# Surrogate-model predictions for materials that may not exist

Calculations on amorphous Al94P6 oxide with ML-r2SCAN+rVV10 (remark: a learned potential made the glass) yield a Young's modulus of 153 GPa. With ML-r2SCAN+rVV10, we obtain for amorphous 26.6Ga2O3–44.3SnO2–29.1TiO2 (mol%) (remark: a learned potential made the glass) a Young's modulus of 124 GPa. With ML-r2SCAN, we obtain for amorphous Ni55Fe34Hf11 (remark: a learned potential made the glass; the modulus is about 15% above a fully relaxed glass's) a Young's modulus of 132 GPa. With ML-r2SCAN+rVV10, we obtain for amorphous Ge19Se51Te30 (remark: a learned potential made the glass) a Young's modulus of 15.7 GPa. With ML-r2SCAN+rVV10, we obtain for amorphous Fe48Y34Zr18 oxide (remark: a learned potential made the glass) a Young's modulus of 112 GPa. With ML-r2SCAN+rVV10, we obtain for amorphous 66HfO2–34TiO2 (mol%) (remark: a learned potential made the glass) a Young's modulus of 142 GPa. With ML-r2SCAN+rVV10, we obtain for amorphous 62.6Ga2O3–37.4GeO2 (mol%) (remark: a learned potential made the glass) a Young's modulus of 103 GPa. Calculations on amorphous 86.4SiO2–11.4Lu2O3–2.3Al2O3 (mol%) with ML-r2SCAN+rVV10 (remark: a learned potential made the glass) yield a Young's modulus of 72 GPa.